About these data: all values are estimated by a machine-learned model of the named method and are neither calculated nor measured. Some random noise has been added.

Going by estimated HSE06, the pairing energy (positive if bound) for neutral defects for the (Pt(Si)–Coᵢ) defect complex in zincblende SiGe (ordered mixed crystal) should be 1.8 eV.
The estimated HSE06 result for the association energy for neutral pair from neutral constituents (> 0 is attractive) of a Si monovacancy paired with Al replacing Si in zinc-blende Si0.5Ge0.5 (ordered alloy phase) is 0.70 eV.
According to estimated HSE06, the binding energy of the complex (energy released on pairing) for neutral defects for the Ta_Ge–Cl_i complex in α-germanium equals 1.5 eV.
For a system consisting of a cluster of three Ga and one Si substituted next to a vacancy in Ge, the estimated HSE06 total association energy (energy released when the vacancy and all dopants come together, all species neutral) is about 1.8 eV.
The estimated HSE06 number for the pair binding energy (> 0 is attractive) for neutral defects of the Mg_Ge-Ni_Ge associate in Ge is about 1.19 eV.
Checked the estimated HSE06 E_b for neutral defects (isolated defects minus complex) for Se on Ge's site next to interstitial Co in diamond-cubic Ge (Fd-3m) and got about 1.0 eV.
The estimated HSE06 result for the binding energy Eb (energy released on pairing) for neutral pair from neutral constituents of vanadium in an interstitial position next to fluorine in an interstitial position in α-germanium is 0.9 eV.
Our estimated HSE06 estimate of the binding energy (energy released on pairing) for neutral defects for vanadium at an interstitial site paired with hydrogen at a substitutional site in α-Ge is 2.3 eV.
As for the Mg-Ta pair (Mg<sub>Si</sub>–Ta<sub>i</sub>) in diamond cubic elemental silicon (Fd-3m), the pairing energy (neutral defects, positive if bound) with estimated HSE06 comes out at 1.8 eV.
Using estimated HSE06, we find that the Eb (isolated defects minus complex) for neutral pair from neutral constituents for the Ta-O pair (Ta_Si–O_i) in zinc blende Si0.5Ge0.5 (long-range-ordered alloy) is about 1.8 eV.
If you need the complex binding energy for neutral pair from neutral constituents (positive if bound) for Cu on the Ge site adjacent to H on the Si site in zinc blende Si0.5Ge0.5 (alloy with ordered site occupancy), estimated HSE06 gives 1.06 eV.
